This document contains no calculations or measurements, only machine-learned estimates of what each named method would give. Some random noise has been added.

Note on Bi on the Si sublattice at the interface that SiGe(110) forms with RhGa (relaxed from COD 1540930) (remark: an idealized interface): segregation energy per atom (most stable interface position minus a position inside the semiconductor) with ML-r2SCAN is -1.0 eV.
According to ML-r2SCAN, the segregation energy for a single Si atom replacing Ge at the boundary between Ge(110) and a film of Au (remark: an idealized interface) equals -0.04 eV.
The value we adopt for the ML-r2SCAN solute segregation energy (energy with the dopant at its preferred interface site less that with it in the semiconductor) of an interstitial Ta atom at the plane of contact between a-SiO2 and Si(100) (remark: an idealized interface; a learned potential made the glass) is 0.3 eV.
For the interface segregation energy (lowest-energy interface site minus semiconductor bulk site) of the Mo interstitial at the interface of SiGe(110) with an overlayer of Co (remark: an idealized interface), ML-r2SCAN yields -3.1 eV.
We consider Sn at a site normally held by Si at the interface that Si(111) forms with PtSn (relaxed from COD 1539840) (remark: an idealized interface), for which the ML-r2SCAN interface segregation energy is -0.7 eV.
If ML-r2SCAN is used for a single vanadium interstitial at the V3Sn/Si(110) interface (remark: an idealized interface), the resulting segregation energy (negative when the best interface site is more stable than a site inside the semiconductor) is about -2.8 eV.
The ML-r2SCAN functional places the segregation energy (best interface site versus semiconductor bulk, negative values favour pile-up) for Zn on a host lattice site at the LaH2/Si(111) interface (remark: an idealized interface) at about -1.0 eV.
Estimated segregation energy per atom (most stable interface position minus a position inside the semiconductor) for one Au atom in an interstitial position in the interfacial region of Rh2Si (Co2Si type)/Si(111) (remark: an idealized interface) (ML-r2SCAN): -2.3 eV.
System: B at an interstitial site at the interface of Si(100) with an overlayer of Na (bcc) (remark: an idealized interface); functional: ML-r2SCAN; interfacial dopant segregation energy: -2.5 eV.
ML-r2SCAN predicts the energy of segregation (dopant at the optimal interface site minus dopant in the semiconductor) for substitutional Te on the Ge site at the interface of Ge(110) with an overlayer of NiSi2 (remark: an idealized interface) to be -1.77 eV.
Property: solute segregation energy (energy with the dopant at its preferred interface site less that with it in the semiconductor); system: Ga on the Si sublattice placed at the MgIn (relaxed from COD 1538230)-on-Si(100) interface (remark: an idealized interface); ML-r2SCAN value: about -1.1 eV.
Density functional theory with ML-r2SCAN puts the segregation energy for an interstitial Ag atom at the interface between ZrSi and Si(110) (remark: an idealized interface) at -1.70 eV.
ML-r2SCAN | a single N interstitial at the boundary between Ge(100) and a film of a-TiO2 (remark: an idealized interface; a learned potential made the glass) | interfacial segregation energy (energy at the preferred interface site, taking the semiconductor interior as zero) | -0.8 eV
The segregation energy (final minus initial energy as the dopant leaves the semiconductor interior for the best interface site) obtained with ML-r2SCAN for the O_i defect at the boundary between Si(100) and a film of Ti2Cu3 (remark: an idealized interface) is -0.68 eV.
For the Pt interstitial sitting between the Li (bcc) film and the Ge(100) surface (remark: an idealized interface), ML-r2SCAN gives the dopant segregation energy (best interface site relative to the semiconductor interior, negative if the interface is preferred) as -1.9 eV.
Modelling the Hf5Ge3/SiGe(110) interface with one S atom in place of a host Si atom (remark: an idealized interface) with ML-r2SCAN, one finds that the dopant segregation energy is -3.7 eV.
Property: dopant segregation energy (best interface site relative to the semiconductor interior, negative if the interface is preferred); system: a single Al atom replacing Si at the interface between Ba (bcc) and Si(100) (remark: an idealized interface); ML-r2SCAN value: -0.9 eV.
